Crystal & Space group & System & Theory & Remark & Result \\
\hline
amorphous As24Ga15Si13Te39Se9 & - & - & an ML model of a learned potential & - & mass per unit volume 4.7 g/cm³ \\
MoP(0001)/CaTiO3(001) contact & - & - & ML-r2SCAN+rVV10 with HSE06 band edges & this method failed a lab check & barrier height Φ_Bn 0.3 eV \\
a-Ge0.54Zn0.46O1.54 & - & - & ML-r²SCAN & a learned potential made the glass & static relative permittivity 10 \\
Ga2AsP(100) [zincblende (110)] on trigonal SiO2(10-10) & - & - & ML-r2SCAN+rVV10 & this method failed a lab check & work of separation W_sep 1.8 J/m^2 \\
CuLi3 & #62 & - & ML-r²SCAN & - & E_f 0.0 eV/atom \\
B12Y & #225 & - & ML-r²SCAN & - & ħω_p 5.3 eV \\
C14H22S8O12 & #2 & - & ML-r2SCAN+rVV10 & - & E_f -0.4 eV/atom \\
AlNi8Sc3 & #160 & - & ML-r²SCAN & - & incompressibility 162 GPa \\
ZrPd3 & Cmcm & - & ML-r²SCAN & - & E_f -0.8 eV/atom \\
RuO2(110) on LaCrO3(001) & - & - & ML-r2SCAN+rVV10 & this method failed a lab check & work of separation W_sep 2.7 J/m^2 \\
amorphous strontium silicon scandium oxynitride (Si/(Sr+Si+Sc) = 0.38, Sc/(Sr+Si+Sc) = 0.05, N/(N+O) = 0.34) & - & - & an ML model of a learned potential & - & mass per unit volume 3.9 g/cm³ \\
Ba21F12OS8Te6 & #162 & - & ML-r²SCAN & - & estimated band-gap energy 2.3 eV \\
Zn(0001)/PbWO4(101) (scheelite structure) interface & - & - & ML-r2SCAN+rVV10 with HSE06 band edges & - & barrier height Φ_Bn 1.8 eV \\
a-Ge0.06Si0.18Se0.45S0.31 & - & - & ML-r2SCAN with HSE06's shift & a learned potential made the glass; this method failed a lab check & estimated E_Tauc 2.0 eV \\
AlCu4InS8Zr2 & #11 & chromium atom occupying an indium lattice site (CrIn), in the growth that favours it most & ML-r2SCAN with HSE06 band edges & further charges may be stable & defect formation energy with E_F halfway between the VBM and CBM 1.3 eV \\
Fm-3m Co2FeAl(111) on P63/mmc K3P(10-11) & - & - & ML-r2SCAN+rVV10 & this method failed a lab check & work of separation W_sep 1.4 J/m^2 \\
Cs2OTe2 (0001) & #166 & from the bulk band edges & ML-HSE & - & ionisation energy 3.5 eV \\
CuKSe (100) & #62 & - & ML-r²SCAN & - & ionisation energy 3.4 eV \\
MoSe2 monolayer/RuO2(110) interface & - & - & ML-r2SCAN+rVV10 & - & energy per unit area to separate the interface into unrelaxed slabs 0.4 J/m^2 \\
Ca6Mg9O20Ru3Sr2 & #91 & - & ML-HSE & - & high-frequency dielectric constant 3.9 \\
Ca13GaIr2La3Zn4 & #44 & - & ML-r²SCAN & - & ħω_p 1.6 eV \\
Fm-3m Pt(111) on C2/c CaAl4O7(100) & - & - & ML-r2SCAN+rVV10 with HSE06 band edges & this method failed a lab check & barrier height Φ_Bn 3.1 eV \\
amorphous Al2O3 covered by crystalline Ta3Mo & - & - & ML-r²SCAN & a learned potential made the glass; this method failed a lab check & WF_eff 4.1 eV \\
amorphous AlO1.09N0.27 gate dielectric on MoTe2 monolayer & - & - & ML-r2SCAN with hybrid band edges & a learned potential made the glass; this method failed a lab check & electron barrier height 1.3 eV \\